# Machine-learning estimates (not simulated directly)

We ran ML-r2SCAN+rVV10 on cubic TiW(111) [bcc (111)] on top of orthorhombic Y4C5(010) (remark: this method failed a lab check) and found that its interfacial work of separation is 4.2 J m⁻². When the As–Sc antisite pair in Sc4As3Se in P-6m2, No. 187 (charge: 0) is calculated with ML-r²SCAN, the ΔE for site exchange of a nearby atom pair is 7.6 eV. We ran ML-r2SCAN with HSE06 band edges on an O dopant on a N site (O_N) in MgBa4Si2N6 in Fddd, No. 70 (remark: further charges may be stable) and found that its (0/1+) level relative to the valence band maximum is 2.5 eV. We ran ML-r²SCAN on SnZr26O54 in R-3m, No. 166 and found that its electron effective mass m* is 1.9 mₑ. When CaMgTe2O6 in Pnma, No. 62 is calculated with ML-r²SCAN (remark: without LO-TO splitting), the maximum zone-center phonon frequency (no LO-TO splitting) is 812 cm-1. We ran ML-r²SCAN on CoAlV in P3212 and found that its shear modulus μ is 96 GPa. We ran ML-r2SCAN+rVV10 on Cs2NaAsO4 in C2/m and found that its electron effective mass m* is 0.4 mₑ. When 1L-WSSe (S side down) supported on Rh(111) is calculated with ML-r2SCAN+rVV10 with HSE06 band edges (remark: this method failed a lab check), the electron Schottky barrier is 0.8 eV.